# A fitted model's guesses for real and hypothetical materials (not first-principles results)

| Crystal | Space group | Method | Remark | Maximum zone-center phonon frequency (no LO-TO splitting) [cm^-1] |
|---|---|---|---|---|
| CuAu3As2Se2 | P-4m2 | ML-DFT-r2SCAN | without LO-TO splitting | 234 |
| Ba<sub>3</sub>CaB<sub>8</sub>O<sub>16</sub> | No. 2 | ML-DFT-r2SCAN | without LO-TO splitting | 1543 |
| K<sub>3</sub>MgAl<sub>2</sub>SiAs<sub>5</sub> | No. 99 | ML-DFT-r2SCAN | without LO-TO splitting | 428 |
| MgGaS(BS<sub>3</sub>) | No. 62 | ML-DFT-r2SCAN | without LO-TO splitting | 843 |
| Cs<sub>3</sub>Rb<sub>7</sub>Ba<sub>2</sub>Si<sub>5</sub>O<sub>17</sub> | No. 12 | ML-DFT-r2SCAN | without LO-TO splitting | 1003 |
| Nb<sub>2</sub>V<sub>2</sub>CuO<sub>11</sub> | No. 194 | ML-DFT-r2SCAN | without LO-TO splitting | 1027 |
| HfGeSnO6 | Pna21 | ML-DFT-r2SCAN | without LO-TO splitting | 803 |
| Cs2BaSiO4 | P21/c | ML-r2SCANh | without LO-TO splitting | 919 |